Ni$_{11}$Ta$_{2}$Ti$_{2}$Te [I-4m2, #119] was studied in ML-r²SCAN+rVV10, where its predicted band gap equals 0.00 eV.